| Compound | Symmetry | Theory | Predicted least direct gap slope with log volume [eV] |
|---|---|---|---|
| Sn$_{3}$In$_{4}$O$_{12}$ | P1 | ML-r²SCAN | -7.47 |
| FeBr6 | C2/c | ML-r2SCAN+U+rVV10 | 0.72 |
| FeLuKO$_{3}$ | Cmcm | ML-r2SCAN+U | -1.81 |
| Rb3BiBr6 | Pnma | ML-r2SCAN+rVV10 | 0.24 |